ML-r2SCAN with HSE06's shift predicts that 76.9Al2O3–8.3La2O3–14.8HfO2 glass (mol%) (remark: a learned potential made the glass; this method failed a lab check) has an estimated optical band gap E_g from the Tauc plot of 6.19 eV.
ML-r2SCAN with HSE06 band edges predicts that Bi-site Sn in orthorhombic Nb2Bi2SrO9 (Cmc2_1, orthorhombic) (Δμ at the growth limit of lowest defect ΔH_f) (remark: further charges may be stable) has a defect formation energy E^f for a mid-gap Fermi level of 0.85 eV.
an ML model of a dielectric-dependent hybrid + spin-orbit coupling predicts that the β-Al0.25Ga1.75O3/β-Al1.25In0.25Ga0.5O3 heterojunction, pseudomorphic on β-Al1.5Ga0.5O3(010) (remark: this method failed a lab check) has a valence band offset of β-Al0.25Ga1.75O3 with respect to β-Al1.25In0.25Ga0.5O3 of 0.17 eV.
ML-r2SCAN with HSE06 band edges gives Cu-site Ni in trigonal Cu2Mg2Sr3As4 (P-3m1, trigonal) (Δμ at the growth limit of lowest defect ΔH_f) (remark: further charges may be stable) a defect formation energy E^f for a mid-gap Fermi level of 0.57 eV.
ML-HSE06 gives monoclinic SmP5O14 (P2/c, monoclinic) (remark: 4f levels left out) an estimated bandgap energy of 7.52 eV.
ML-r2SCAN+rVV10 gives 87TiO2–13Ta2O5 glass (mol%) (remark: a learned potential made the glass) a Young's modulus E of 113 GPa.
ML-r2SCAN+D3 gives As27Sb24Ge7S42 glass (remark: a learned potential made the glass) a formation energy E_f of -0.08 eV per atom.
ML-r²SCAN gives ZnScInS3 (Cmcm) an estimated bandgap energy of 1.73 eV.
ML-r²SCAN predicts that the GaSb(100)–AuIn2 interface has an interfacial energy σ of 0.56 J/m^2.
ML-r²SCAN gives monoclinic GaIr2Sr2 (C2/c, monoclinic) a free-carrier plasma frequency of 2.52 eV.
ML-r2SCAN+rVV10 with HSE06 band edges predicts that a Na(110) coating on B2O3(01−11) (trigonal boria structure) has a φ_Bn of 1.56 eV.
ML-r2SCAN+rVV10 predicts that monoclinic C18H18Ge4 (P2_1/c, monoclinic) has a hole mass of 4.3 m0.
ML-r²SCAN gives the (310) face of cubic Sc7Ba6O16 (I-43d, cubic) a surface energy σ of 0.79 J/m^2.
ML-r²SCAN predicts that triclinic Ga2Nb3N (P1, triclinic) (remark: without LO-TO splitting) has a highest Γ-point phonon frequency of 585 cm^-1.
ML-r2SCAN, quasi-harmonic to first order predicts that Hf3Te2C3N2 (P63/mmc) has an α_V/3 at 300 K (r2SCAN) of 7.4 ppm/K.
ML-r2SCAN with HSE06's shift gives Ag40Sb10Te50 glass (remark: a learned potential made the glass; this method failed a lab check) an estimated optical band gap E_g from the Tauc plot of 0.67 eV.